According to ML-r2SCAN+rVV10, a (001)-oriented surface of YSBr (space group Pmmn, no. 59) has a VBM depth below vacuum of 7.2 eV.
At the ML-r2SCAN+rVV10 with HSE06 band edges level, P63/mmc Ti(0001) on I4/mmm Bi2O2Te(103) (remark: this method failed a lab check) shows an electron barrier height of -0.5 eV.
At the ML-r2SCAN+rVV10 with HSE06 band edges level, Tl(0001)/ML GaS (remark: this method failed a lab check) shows an electron barrier height of 0.3 eV.
At the ML model of a learned potential level, non-crystalline Ta19.2Si9.9Y6.4O38.7N25.8 shows a mass density ρ_m of 6.1 g/cm3.
According to ML-r²SCAN, Na3CdSbO5 (space group P-1) has an estimated electronic band gap of 2.3 eV.
According to ML-r²SCAN, Pd5CuCd3 (space group I4mm, no. 107) has a rigidity modulus of 43 GPa.
According to ML-r²SCAN, Mg2AuAlO4 (space group P2/m, no. 10) has a hole mass of 0.7 m0.
At the ML-r2SCAN+rVV10 level, Cs2ReOCl5 (space group Pnma) shows a ΔH_f of -1.8 eV atom⁻¹.
At the ML-r²SCAN level, Gd2Mo2C3 (space group C2/m) shows a rigidity modulus of 91 GPa.
At the ML-r2SCAN+rVV10 level, non-crystalline Hf29.8Sr6.5O58.5N5.1 (remark: a learned potential made the glass) shows a material density of 8.6 g/cm3.
According to ML-r2SCAN+U, Ta2W2O11 (space group C2/m, no. 12) has a rigidity modulus of 52 GPa.
According to ML-HSE06 + spin-orbit coupling, an In0.875Al0.125P0.25Sb0.75/In0.625Al0.375As0.5Sb0.5 heterostructure, (001) orientation, at the in-plane lattice constant of GaSb (remark: this method failed a lab check) has a conduction band lineup (In0.625Al0.375As0.5Sb0.5 measured from In0.875Al0.125P0.25Sb0.75) of 0.1 eV.
At the ML-r2SCAN+rVV10 level, two-layer Hf2SbTe2 (remark: this method failed a lab check) shows an ideal work of separation of 0.36 J/m².
At the ML-r²SCAN level, Ba2Sn2Ge (space group C2/m) shows a Drude plasma frequency of 2.2 eV.
According to ML-r2SCAN+rVV10, Tl3Sb2AsSe6 (space group Cmc21) has an isotropic average of the lattice thermal conductivity tensor at room temperature without isotopic disorder (phonon Boltzmann equation, r2SCAN meta-GGA) of 0.4 W/m·K.
According to ML-r²SCAN, the (10-10) surface of CrRhAs (space group P-62m) has a WF of 4.4 eV.
At the ML model of a dielectric-dependent hybrid + spin-orbit coupling level, a PbTiO3/CaZrxTi1−xO3 (x = 0.75) heterostructure, (001) orientation, at the in-plane lattice constant of SrTiO3 (remark: this method failed a lab check) shows a valence band lineup (PbTiO3 measured from CaZr0.75Ti0.25O3) of 1.5 eV.
At the ML-r2SCAN+rVV10 with HSE06 band edges level, the WS2(0001) [P6_3/mmc]/CaIr2P2(10-10) [P3_221] heterojunction shows a valence band lineup (WS2 measured from CaIr2P2) of -0.8 eV.
According to ML-r2SCAN+rVV10, amorphous Mg52Sn37In11 oxide (remark: a learned potential made the glass) has a material density of 5.2 g/cm3.
According to ML-r²SCAN, a VRh contact on ZnO(10-10) has an interface energy per unit area of 0.5 J/m².
At the ML-r2SCAN+rVV10 level, CuZn(110) on Ti-ended Ti2SnC(0001) (211 MAX structure) (remark: this method failed a lab check) shows a work of separation W_sep of 4.0 J/m².
At the ML-r2SCAN+D3 level, amorphous Sb29Te34Se37 (remark: a learned potential made the glass) shows an energy of formation per atom of -0.1 eV atom⁻¹.
According to ML-HSE06, on the structure from r2SCAN, Lu7PO12 (space group R3m, no. 160) has a high-frequency dielectric constant (HSE06) of 3.7.
At the ML-r²SCAN level, a (103)-oriented surface of CeIrGe3 (space group I4mm, no. 107) shows a WF of 4.1 eV.